Machine-learning estimates, not calculations

Task: estimate the surrogate r2SCAN+rVV10 result for hexagonal AuSn(0001) on top of rhombohedral thallium antimony telluride (0001) (remark: this method failed a lab check: work of separation).
Answer: work of separation (WoS) 0.7 J/m²

Task: estimate the surrogate r2SCAN+rVV10 result for P6/mmm LaGa2(0001) on Pm-3m TbZn(100).
Answer: work of separation (WoS) 2.7 J/m²

Task: estimate the surrogate r2SCAN+rVV10 result for the aluminum(111)/Ca-terminated calcium stannate (010) interface (remark: this method failed a lab check: a work of adhesion's change between two substrates).
Answer: interfacial cleavage energy 1.3 J/m²

Task: estimate the surrogate r2SCAN+rVV10 result for orthorhombic titanium monosilicide (001) on top of cubic nickel(110).
Answer: work of separation (WoS) 4.1 J/m²

Task: estimate the surrogate r2SCAN+rVV10 result for P-6m2 MoP(0001) on Pnnm OsSb2(101) (remark: this method failed a lab check: work of separation).
Answer: work of separation (WoS) 3.5 J/m²

Q: What does surrogate r2SCAN+rVV10 give for rhombohedral KYS₂(101̄4) on top of tetragonal lead titanate (100)?
A: The work of separation (WoS) is 1.7 J/m².

Task: estimate the surrogate r2SCAN+rVV10 result for tetragonal strontium orthotitanate (110) on top of tetragonal calcium hydride chloride (001).
Answer: work of separation (WoS) 0.3 J/m²

Q: What does surrogate r2SCAN+rVV10 give for Fd-3m PrMg2(111) on Cmcm TaB(010)?
A: The work of separation (WoS) is 3.4 J/m².

Task: estimate the surrogate r2SCAN+rVV10 result for tetragonal titanium aluminide (101) on top of monoclinic gadolinium tantalate (001) (remark: this method failed a lab check: work of separation).
Answer: work of separation (WoS) 2 J/m²

Q: What does surrogate r2SCAN+rVV10 give for orthorhombic dinickel silicide (101) on top of rhombohedral Ca₂PI(0001) (remark: this method failed a lab check: work of separation)?
A: The work of separation (WoS) is 0.5 J/m².

Q: What does surrogate r2SCAN+rVV10 give for cubic rubidium fluoride (100) on top of monoclinic lanthanum disilicate (001)?
A: The work of separation (WoS) is 0.7 J/m².

Task: estimate the surrogate r2SCAN+rVV10 result for hexagonal hafnium diboride (112̄0) on top of tetragonal bismuth oxyselenide (101) (remark: this method failed a lab check: work of separation).
Answer: work of separation (WoS) 1.5 J/m²

Q: What does surrogate r2SCAN+rVV10 give for hexagonal Ta₂GaC(0001) on top of cubic iridium triantimonide (110) (remark: this method failed a lab check: work of separation)?
A: The work of separation (WoS) is 3.1 J/m².

Task: estimate the surrogate r2SCAN+rVV10 result for orthorhombic sodium magnesium fluoride (101) on top of orthorhombic Rb₂Se₃(010).
Answer: work of separation (WoS) 0.6 J/m²

Task: estimate the surrogate r2SCAN+rVV10 result for cubic Mo₃Ge(100) on top of hexagonal osmium(0001).
Answer: work of separation (WoS) 4.7 J/m²

Task: estimate the surrogate r2SCAN+rVV10 result for P-3m1 SiTe2(0001) on P63/mmc Zn(0001).
Answer: work of separation (WoS) 0.6 J/m²

Q: What does surrogate r2SCAN+rVV10 give for orthorhombic SrSi₆N₈(100) on top of rhombohedral boron(101̄1)?
A: The work of separation (WoS) is 4.9 J/m².

Task: estimate the surrogate r2SCAN+rVV10 result for monoclinic scandium tantalate (010) on top of cubic beryllium sulfide (100).
Answer: work of separation (WoS) 2 J/m²

Q: What does surrogate r2SCAN+rVV10 give for Pm-3m YZn(110) on Cmcm ZrSi2(021)?
A: The work of separation (WoS) is 2.5 J/m².

Task: estimate the surrogate r2SCAN+rVV10 result for cubic beryllium sulfide (110) on top of cubic osmium monosilicide (110).
Answer: work of separation (WoS) 1.6 J/m²

Task: estimate the surrogate r2SCAN+rVV10 result for P4/nmm TmOI(001) on F-43m BP(110).
Answer: work of separation (WoS) 0.2 J/m²

Q: What does surrogate r2SCAN+rVV10 give for cubic scandium dodecaboride (100) on top of monoclinic bismuth vanadate (010) (remark: this method failed a lab check: work of separation)?
A: The work of separation (WoS) is 1.9 J/m².

Q: What does surrogate r2SCAN+rVV10 give for cubic triiron silicide (110) on top of tetragonal titanium trialuminide (001)?
A: The work of separation (WoS) is 3.7 J/m².

Task: estimate the surrogate r2SCAN+rVV10 result for cubic SrTl(111) on top of monoclinic nickel phosphorus trisulfide (001) (remark: this method failed a lab check: work of separation).
Answer: work of separation (WoS) 1 J/m²

Q: What does surrogate r2SCAN+rVV10 give for cubic Ir₃Ge₇(110) on top of orthorhombic tin monosulfide (100) (remark: this method failed a lab check: work of separation)?
A: The work of separation (WoS) is 0.9 J/m².

Task: estimate the surrogate r2SCAN+rVV10 result for the CuZn(110)/Zr-terminated zirconium diboride (0001) interface (remark: this method has passed no lab check, and failed one on pairs that react).
Answer: interfacial cleavage energy 3.7 J/m²

Q: What does surrogate r2SCAN+rVV10 give for tetragonal titanium aluminide (101) on top of tetragonal La₂Pd₂O₅(110) (remark: this method failed a lab check: work of separation)?
A: The work of separation (WoS) is 3 J/m².

Task: estimate the surrogate r2SCAN+rVV10 result for tetragonal copper dialuminide (101) on top of tetragonal barium titanate (100) (remark: this method failed a lab check: work of separation).
Answer: work of separation (WoS) 1.5 J/m²

Task: estimate the surrogate r2SCAN+rVV10 result for cubic terbium arsenide (100) on top of cubic calcium telluride (100) (remark: this method failed a lab check: work of separation).
Answer: work of separation (WoS) 0.5 J/m²

Q: What does surrogate r2SCAN+rVV10 give for Pm-3m NdCd(100) on P63/mmc Ti2AlN(10-10)?
A: The work of separation (WoS) is 1.9 J/m².

Task: estimate the surrogate r2SCAN+rVV10 result for Fdd2 PtF4(100) on R-3 MgPSe3(0001).
Answer: work of separation (WoS) 0.3 J/m²

Q: What does surrogate r2SCAN+rVV10 give for tetragonal Mo₃B₂(201) on top of rhombohedral cesium germanium iodide (112̄0) (remark: this method failed a lab check: work of separation)?
A: The work of separation (WoS) is 1.5 J/m².